BaY2F8 (001) in #121 by ML-r2SCAN -> VBM depth below vacuum 8.44 eV
Ca2CrSiTe4 in #119 by ML-r²SCAN+rVV10 -> estimated band gap 0.00 eV